ML-r2SCAN meta-GGA predicts that the Ba4HfTiSe4S4 (201) surface [#65] (from the bulk band edges) has a VBM depth below vacuum of 4.78 eV.
ML-HSE06 hybrid DFT predicts that the CsHgI3 (10-10) surface [#194] (from the bulk band edges) has a VBM depth below vacuum of 5.86 eV.
ML-HSE06 hybrid DFT predicts that the B2AsP (110) surface [#122] (from the bulk band edges) has a VBM depth below vacuum of 5.56 eV.
ML-HSE06 hybrid DFT predicts that the Cs2KSbBr6 (010) surface [#14] (from the bulk band edges) has a VBM depth below vacuum of 6.40 eV.
ML-r2SCAN meta-GGA gives the K2(SH)F (001) surface [#11] (from the bulk band edges) a VBM depth below vacuum of 4.44 eV.
ML-HSE06 hybrid DFT gives the double perovskite lanthanum magnesium titanate (10-1) surface (from the bulk band edges) a VBM depth below vacuum of 7.06 eV.
ML-r2SCAN meta-GGA predicts that the La3Gd5O12 (211) surface [#24] (from the bulk band edges) has a VBM depth below vacuum of 4.79 eV.
ML-HSE06 hybrid DFT gives the (001) surface of AlCl2 [Pnna] (from the bulk band edges) a VBM depth below vacuum of 7.12 eV.
ML-HSE06 hybrid DFT gives the MgCd2Te3 (112) surface [#44] (from the bulk band edges) a VBM depth below vacuum of 5.95 eV.
ML-HSE06 hybrid DFT predicts that the (110) surface of LiSeS [I-42d] (from the bulk band edges) has a VBM depth below vacuum of 6.23 eV.
ML-HSE06 hybrid DFT gives the (001) surface of Ac2ScMoO6 [P21/c] (from the bulk band edges) a VBM depth below vacuum of 3.06 eV.
ML-r2SCAN meta-GGA gives the Cd2PCl (001) surface [#122] (from the bulk band edges) a VBM depth below vacuum of 5.81 eV.
ML-r2SCAN meta-GGA predicts that the (01-1) surface of Li7AlNb2O10 [P-1] (from the bulk band edges) has a VBM depth below vacuum of 6.38 eV.
ML-r2SCAN meta-GGA predicts that the (011) surface of BaVO2(NO4) [#14] (from the bulk band edges) has a VBM depth below vacuum of 7.38 eV.
ML-HSE06 hybrid DFT gives the (201) surface of K2Rb14Ge7AuSe40 [C2/m] (from the bulk band edges) a VBM depth below vacuum of 4.99 eV.
ML-HSE06 hybrid DFT gives the (100) surface of GaV3O9 [C2/c] (from the bulk band edges) a VBM depth below vacuum of 9.48 eV.
ML-HSE06 hybrid DFT predicts that the (001) surface of FeGa2S4 (iron thiogallate) [#111] (from the bulk band edges) has a VBM depth below vacuum of 6.84 eV.
ML-r²SCAN+rVV10 predicts that the (011) surface of La2Te3 [Fddd] (from the bulk band edges) has a VBM depth below vacuum of 5.34 eV.
ML-r²SCAN+rVV10 predicts that the NaAgBr2 (011) surface [#63] (from the bulk band edges) has a VBM depth below vacuum of 6.02 eV.
ML-r²SCAN+rVV10 predicts that the Sc3Cu3Sb4 (310) surface [#220] (from the bulk band edges) has a VBM depth below vacuum of 4.58 eV.
ML-r2SCAN meta-GGA gives the KAgNpTe3 (010) surface [#63] (from the bulk band edges) a VBM depth below vacuum of 3.33 eV.
ML-r²SCAN+U gives the (100) surface of MnTaF6 [Fm-3m] (from the bulk band edges) a VBM depth below vacuum of 4.75 eV.
ML-HSE06 hybrid DFT gives the (100) surface of CaGeO3 (calcium metagermanate) [#14] (from the bulk band edges) a VBM depth below vacuum of 7.91 eV.
ML-r2SCAN meta-GGA gives the (010) surface of LiZn(GeO3)(OH) [Pmn21] (from the bulk band edges) a VBM depth below vacuum of 6.80 eV.
ML-HSE06 hybrid DFT gives the AgTbSe2 (10-14) surface [#166] (from the bulk band edges) (remark: 4f levels left out) a VBM depth below vacuum of 5.33 eV.
ML-HSE06 hybrid DFT predicts that the (100) surface of Sr6Al4C11 [Fdd2] (from the bulk band edges) has a VBM depth below vacuum of 3.04 eV.
ML-HSE06 hybrid DFT predicts that the (0001) surface of RbCdZn2(BO3)2F [P-31c] (from the bulk band edges) has a VBM depth below vacuum of 6.02 eV.
ML-HSE06 hybrid DFT predicts that the Ba2CaMoO6 (100) surface [#87] (from the bulk band edges) has a VBM depth below vacuum of 6.72 eV.
ML-r2SCAN meta-GGA predicts that the La2NiSnO6 (10-2) surface [#14] (from the bulk band edges) has a VBM depth below vacuum of 5.12 eV.
ML-HSE06 hybrid DFT gives the Li2BaGeS4 (110) surface [#121] (from the bulk band edges) a VBM depth below vacuum of 5.58 eV.
ML-HSE06 hybrid DFT predicts that the (11-2) surface of LaZr3N5 [C2/m] (from the bulk band edges) has a VBM depth below vacuum of 4.18 eV.
ML-r2SCAN meta-GGA gives the (111) surface of Sr2V4Se9S3 [Cm] (from the bulk band edges) a VBM depth below vacuum of 5.59 eV.